Rough figures, taken from calculations and perturbed at random

According to approximate r2SCAN, the +4 state of Ge_int in ZrO2 (monoclinic) has a migration barrier (within the (1 0 0) plane) of 2.46 eV.